Surrogate-model predictions for known or invented materials.

[ML-r²SCAN+rVV10 shifted to the HSE06 gap] Na2K2CdAs2 (sodium potassium cadmium arsenide) [R-3m]: photon energy at which the direct absorption coefficient reaches 1 μm⁻¹ = 1.80 eV
[ML-DFT (r2SCAN)] Zr5Sc5Si6 (zirconium scandium silicide) [Amm2]: ΔHf (incl. SOC) = -0.84 eV/atom